# ML estimates for materials that may not exist (not first-principles results)

Q: What does ML-r2SCAN give for hexagonal Fe3SmC2 (P6/mmm)?
A: The bulk modulus is 165 GPa.

Task: estimate the ML-PBEsol result for tetragonal Ta2AsPRu4 (I4/mmm).
Answer: bulk modulus 248 GPa

Task: estimate the ML-r²SCAN+U result for orthorhombic Pd2HgCu3O8 (Imma).
Answer: bulk modulus 161 GPa

Q: What does ML-r²SCAN+rVV10 give for orthorhombic Zn2Ag4Sc3 (Cccm)?
A: The bulk modulus is 94 GPa.

Q: What does ML-r2SCAN give for Zr3MgN2 (C2/m)?
A: The bulk modulus is 129 GPa.

Q: What does ML-r2SCAN give for orthorhombic MnLa3C3 (Amm2)?
A: The bulk modulus is 77 GPa.

Q: What does ML-r2SCAN give for orthorhombic Al3ZnSb3Te (Pmm2)?
A: The bulk modulus is 53 GPa.

Task: estimate the ML-r2SCAN result for tetragonal Rh3MoBi8Sr4Ba12 (I4mm).
Answer: bulk modulus 28.0 GPa